# Values estimated by a neural network for materials that may not exist

With an ML model of a learned potential, we obtain for a-Te0.65Se0.29Sb0.06 a ρ of 5.52 g/cm³.
With an ML model of a learned potential, we obtain for amorphous Ge24Te76 a ρ of 5.34 g/cm³.
With an ML model of a learned potential, we obtain for a-Si0.67Sc0.22La0.11Ox a ρ of 2.99 g/cm³.
Calculations on amorphous Si90Sc10 oxynitride with 30% N with an ML model of a learned potential yield a ρ of 2.63 g/cm³.
With an ML model of a learned potential, we obtain for a-Se0.67Si0.26Ge0.07 a ρ of 3.17 g/cm³.
With an ML model of a learned potential, we obtain for amorphous Mg62Al34Sc4 oxide a ρ of 2.96 g/cm³.
With an ML model of a learned potential, we obtain for a-Si0.56Ta0.41Sc0.03Ox a ρ of 4.18 g/cm³.
With an ML model of a learned potential, we obtain for amorphous As19Si19S62 a ρ of 2.16 g/cm³.
Calculations on a-S0.59As0.25Si0.16 with an ML model of a learned potential yield a ρ of 2.34 g/cm³.
Calculations on a-Te0.47Ge0.33Sb0.14As0.06 with an ML model of a learned potential yield a ρ of 5.58 g/cm³.
Calculations on a-Ge0.43Se0.26Te0.18Sb0.13 with an ML model of a learned potential yield a ρ of 5.12 g/cm³.
With an ML model of a learned potential, we obtain for a-Si0.54Al0.32Sc0.14Ox a ρ of 2.54 g/cm³.
With an ML model of a learned potential, we obtain for a-Si0.4Al0.3Y0.18Hf0.12Ox a ρ of 3.58 g/cm³.
Calculations on a-Ta0.43Si0.36Al0.21Ox with an ML model of a learned potential yield a ρ of 4.40 g/cm³.
Calculations on a-S0.53Ge0.4Sb0.07 with an ML model of a learned potential yield a ρ of 3.54 g/cm³.
Calculations on amorphous Se50La50 oxide with an ML model of a learned potential yield a ρ of 4.92 g/cm³.
Calculations on a-Te0.43Se0.39As0.18 with an ML model of a learned potential yield a ρ of 4.99 g/cm³.
With an ML model of a learned potential, we obtain for a-Se0.43Ga0.28Ge0.18Si0.11 a ρ of 4.44 g/cm³.
Calculations on a-Ti0.52Si0.34Mg0.14Ox with an ML model of a learned potential yield a ρ of 3.32 g/cm³.
Calculations on a-Si0.77Y0.15Ti0.08Ox with an ML model of a learned potential yield a ρ of 2.64 g/cm³.
Calculations on a-As0.6S0.22Te0.1Ge0.08 with an ML model of a learned potential yield a ρ of 4.18 g/cm³.
Calculations on a-Se0.33As0.19Sb0.18Ge0.15S0.15 with an ML model of a learned potential yield a ρ of 4.44 g/cm³.
With an ML model of a learned potential, we obtain for a-S0.44Se0.3Sb0.2As0.06 a ρ of 3.94 g/cm³.
With an ML model of a learned potential, we obtain for a-Te0.33Se0.3As0.27Si0.1 a ρ of 4.50 g/cm³.
With an ML model of a learned potential, we obtain for a-Al0.52La0.37Si0.11Ox a ρ of 4.32 g/cm³.
Calculations on amorphous silicon strontium titanium oxynitride (Si0.71Sr0.17Ti0.12O1.012N0.545) with an ML model of a learned potential yield a ρ of 3.09 g/cm³.
Calculations on amorphous Mg60Se40 oxynitride with 16% N with an ML model of a learned potential yield a ρ of 3.57 g/cm³.
With an ML model of a learned potential, we obtain for amorphous magnesium silicon titanium oxynitride (Mg0.53Si0.39Ti0.08O1.26N0.14) a ρ of 2.83 g/cm³.
With an ML model of a learned potential, we obtain for a-Ge0.7Al0.3Ox a ρ of 3.20 g/cm³.
Calculations on a-Se0.68Te0.32 with an ML model of a learned potential yield a ρ of 4.77 g/cm³.
With an ML model of a learned potential, we obtain for a-S0.85Sb0.09Ge0.06 a ρ of 2.51 g/cm³.
Calculations on amorphous silicon lanthanum oxynitride (Si0.87La0.13O1.53N0.27) with an ML model of a learned potential yield a ρ of 2.94 g/cm³.